Surrogate-model predictions

At the ML-predicted r²SCAN+rVV10 level, the rhombohedral NaYS2(10-14)/tetragonal LiOH(001) interface shows a work of separation W_sep of 0.52 J/m2.
According to ML-predicted r²SCAN+rVV10, Cmcm VB(010) on P21/c Ba2Bi2O5(10-1) (remark: this method failed a lab check: work of separation) has a work of separation W_sep of 2.3 J/m2.
At the ML-predicted r²SCAN+rVV10 level, the tetragonal Sn(100)/orthorhombic SrSi6N8(110) interface (remark: this method failed a lab check: work of separation) shows a work of separation W_sep of 1.54 J/m2.
At the ML-predicted r²SCAN+rVV10 level, P63/mmc AuSn(10-10) on Pm-3m LaCd(100) shows a work of separation W_sep of 2.4 J/m2.
At the ML-predicted r²SCAN+rVV10 level, the cubic PtSn2(111)/tetragonal In(110) interface shows a work of separation W_sep of 1.09 J/m2.
According to ML-predicted r²SCAN+rVV10, the hexagonal AlTi4N3(0001)/tetragonal CuAl2(211) interface has a work of separation W_sep of 4.06 J/m2.
According to ML-predicted r²SCAN+rVV10, Pnma PdGe(111) on P63/mmc Hf(0001) has a work of separation W_sep of 3.87 J/m2.
According to ML-predicted r²SCAN+rVV10, the cubic HfMo2(110)/cubic HgF2(110) interface (remark: this method failed a lab check: work of separation) has a work of separation W_sep of 4.97 J/m2.
At the ML-predicted r²SCAN+rVV10 level, R-3m B13C2(01-12) on P63/mmc Ti3Al(0001) shows a work of separation W_sep of 5.37 J/m2.
At the ML-predicted r²SCAN+rVV10 level, the tetragonal Gd2BiO2(101)/cubic Co2FeAl(111) interface shows a work of separation W_sep of 2.5 J/m2.
According to ML-predicted r²SCAN+rVV10, the cubic TiRe(100)/cubic PdSb2(100) interface has a work of separation W_sep of 2.94 J/m2.
At the ML-predicted r²SCAN+rVV10 level, the hexagonal BN(0001)/cubic InP(111)A interface shows a work of separation W_sep of 0.33 J/m2.